# ML estimates

| compound | space group | system | functional | remark | result |
|---|---|---|---|---|---|
| O<sub>6</sub>TeTl<sub>2</sub> | P321 | Nd<sub>Tl</sub>, defect formation energy minimized over growth conditions | ML-r2SCAN with HSE06 band edges | further charges may be stable | formation energy with Fermi level in mid gap 0.5 eV |
| O<sub>12</sub>SeY<sub>6</sub> | R-3 | V<sub>Se</sub> | ML-r2SCAN with HSE06 band edges | further charges may be stable | transition level above valence band (+1/0) 1.5 eV |
| In<sub>0.9375</sub>Ga<sub>0.0625</sub>As<sub>0.75</sub>P<sub>0.25</sub>/In<sub>0.75</sub>Al<sub>0.25</sub>As<sub>0.4375</sub>P<sub>0.5625</sub> heterojunction on InAs(001) | - | - | ML-HSE06+SOC | this method failed a lab check | electron barrier from the first layer into the second 0.5 eV |
| AsInS<sub>25</sub>Sc<sub>14</sub> | Pnma | evaluated at temperature T = 300 K | ML-r2SCAN | - | isotopically pure lattice thermal conductivity 2.0 W/(m K) |
| amorphous In<sub>0.59</sub>Sn<sub>0.28</sub>Ta<sub>0.13</sub>O<sub>1.77</sub> | - | - | ML-r2SCAN+rVV10 | a learned potential made the glass | density 7.0 g/cm³ |
| Bi2O2Te | I4/mmm | F on O's site | an ML model of the study of a defect (r2SCAN, against HSE06's band edges) | further charges may be stable | defect's formation energy in mid-gap, under the growth that favours it 0.1 eV |
| CaO<sub>4</sub>SbSc | Pnma | vacancy-mediated Ca self-diffusion, ion charge: 2, path: the easiest | ML-r2SCAN on a learned potential's paths | - | migration barrier 1.5 eV |
| Al<sub>0.9375</sub>Ga<sub>0.0625</sub>As<sub>0.6875</sub>P<sub>0.3125</sub>/In<sub>0.75</sub>Al<sub>0.25</sub>P heterojunction on GaSb(001) | - | - | ML-HSE06+SOC | this method failed a lab check | electron barrier from the first layer into the second 0.1 eV |
| Pd<sub>3</sub>Te<sub>3</sub>Zr<sub>2</sub> | Pnma | (001) facet | ML-r2SCAN | - | surface energy 0.2 J/m² |
| MgRh<sub>8</sub>Y<sub>3</sub> | R3m | (11-20) facet | ML-r2SCAN | - | surface energy 1.9 J/m² |
| CdCu<sub>2</sub>Mn<sub>3</sub>O<sub>8</sub> | P4<sub>3</sub>32 | - | ML-r2SCAN | without LO-TO splitting | highest zone-center phonon 626 cm⁻¹ |
| AlPt<sub>3</sub> | Pm-3m | Al and Pt on each other's sites, charge: 0 | ML-r2SCAN | - | energy to exchange two nearby atoms 1.5 eV |